ML-r²SCAN predicts that Ca4Au3In (Pmm2) has an enthalpy of formation of -0.75 eV/atom.
ML-HSE gives Sn on As's site in Ru2As3P (Pm) (remark: further charges may be stable) an acceptor ionization energy (0/−) of 0.07 eV.